Within ML-r2SCAN, In3 O8 V1 Zn2 (space group F-43m, No. 216) is found to have a mean lattice thermal conductivity with one isotope of each element at 300 K by the Boltzmann equation in r2SCAN of 16.5 W/(m K). the interface of CaZrO3 with Y0.5Bi0.5Al0.25Sc0.75O3, coherently strained to (001)-oriented Ba0.5Pb0.5Sn0.5Ti0.5O3 was studied in an ML model of a dielectric-dependent hybrid + SOC (remark: this method failed a lab check), where its hole barrier from the first layer into the second equals -1.36 eV. CaMg12 (space group P21/m) was studied in ML-r2SCAN, where its plasma frequency equals 4.58 eV. 1L GaS/TaSe2 was studied in ML-r2SCAN+rVV10 with HSE06 band edges (remark: this method failed a lab check), where its electron barrier equals 1.95 eV. Zn3Mo2O9(001) covered by Li3TaO4(001) was studied in ML-r2SCAN+rVV10 with HSE06 band edges, where its valence offset (film less substrate) equals -0.42 eV. The Mo_O defect in Bi1 O4 Y1 (space group P2/c, No. 13) was studied in ML-HSE06 (remark: further charges may be stable), where its transition level above valence band (+1/0) equals 2.35 eV. The Si_Zn defect in ZnSiO3 (zinc metasilicate) (space group R-3, No. 148) (under the most favorable growth conditions for the defect) was studied in ML-r2SCAN with HSE06 band edges (remark: further charges may be stable), where its formation energy with Fermi level in mid gap equals 0.96 eV. Within ML-r2SCAN+rVV10, the interface between Tl(0001) and W2C(111) (remark: this method failed a lab check) is found to have a work of separation of 1.88 J/m². the NbAs(103)/InGaP2(100) [zincblende (110)] interface was studied in ML-r2SCAN+rVV10 with HSE06 band edges (remark: this method failed a lab check), where its electron barrier equals 0.86 eV. A (1 1 -3) slab of Bi1 Ca1 O3 (space group P21/c, No. 14) was studied in ML-r2SCAN+rVV10, where its surface energy equals 0.96 J/m2. Ba4 Fe3 Mg3 Ni1 Sn9 (space group R-3m, No. 166) was studied in ML-r2SCAN, where its estimated band gap equals 0.00 eV. 1L SnSe2/Cd(0001) was studied in ML-r2SCAN+rVV10, where its unrelaxed work of separation equals 0.67 J/m². Within ML-r2SCAN, the v_V[0] defect in Au6 Rb1 V4 (space group P-6m2, No. 187) (V-rich regime) is found to have a formation energy of 1.13 eV. Ag3 Sb7 Th1 Y5 (space group P-3m1, No. 164) was studied in ML-r2SCAN+rVV10, where its estimated band gap equals 0.00 eV. Within ML-r2SCAN+rVV10, amorphous silicon tantalum titanium oxide (Si0.62Ta0.19Ti0.19O2.095) (remark: a learned potential made the glass) is found to have a Young's modulus of 68 GPa. Within ML-r2SCAN, NiAl on InP(110) is found to have an interface energy of 1.23 J/m². Within ML-DD-RSH-CAM, the Nb_i defect in InNbO4 (indium niobate) (space group I41/a, No. 88) (remark: further charges may be stable) is found to have a transition level above valence band (+1/0) of 4.69 eV. Within ML-r2SCAN+rVV10, monolayer MoSe2 on ZrN(100) is found to have a unrelaxed work of separation of 1.13 J/m². Within ML-HSE06, Ag2 O10 Rb3 Tb5 (space group I4, No. 79) is found to have a static dielectric constant of 14.5. Within ML-r2SCAN with HSE06 band edges, a PtTe/3C-SiC(110) Schottky contact (remark: this method failed a lab check) is found to have an electron barrier of 0.57 eV. Ag2 Mg1 P2 Sr1 (space group P-3m1, No. 164) (T/K = 300) was studied in ML-r2SCAN, where its isotopically pure lattice thermal conductivity equals 1.54 W/(m K). Within ML-r2SCAN+rVV10, Cl6 In1 Sn1 Tl1 (space group P312, No. 149) is found to have a hole mass of 2.66 m_e. Within ML-HSE06 + SOC, the interface of Al0.75Ga0.25As0.5P0.5 with Al0.875Ga0.125As0.9375P0.0625, coherently strained to (110)-oriented GaAs (remark: this method failed a lab check) is found to have a hole barrier from the first layer into the second of -0.07 eV. The Co–Ni antisite pair in Co1 Ni1 (space group P4/mmm, No. 123) (charge: 0) was studied in ML-r2SCAN, where its energy to exchange two nearby atoms equals 0.18 eV. A (3 0 1) slab of Cr2 Dy1 Ga4 (space group I4/mmm, No. 139) was studied in ML-PBEsol, where its work function equals 4.10 eV. the interface of AlGaSb (Al fraction 0.25) with In0.5Al0.1875Ga0.3125As0.5Sb0.5, coherently strained to (001)-oriented InP was studied in ML-HSE06 + SOC (remark: this method failed a lab check), where its electron barrier from the first layer into the second equals -0.47 eV. a ScGa2/AlN(000-1) Schottky contact was studied in ML-r2SCAN with HSE06 band edges (remark: this method failed a lab check), where its electron barrier equals 2.04 eV. C4 Ga1 Li1 O8 (space group Pnma, No. 62) was studied in ML-r2SCAN, where its estimated band gap equals 3.78 eV. Within ML-r2SCAN, amorphous Si0.79Al0.21O1.45N0.3 (remark: a learned potential made the glass) is found to have a formation energy of -2.56 eV/atom. Within ML-r2SCAN with HSE06 band edges, a MgLa/AlN(0001) Schottky contact (remark: this method failed a lab check) is found to have an electron barrier of 2.50 eV. Within ML-r2SCAN, a (0 1 2) slab of Ag5 K5 Se2 (space group Pmmn, No. 59) is found to have a work function of 2.50 eV. Within ML-r2SCAN+rVV10, a (1 1 0) slab of In1 Ru2 Sb5 (space group P4/mmm, No. 123) is found to have a work function of 4.40 eV.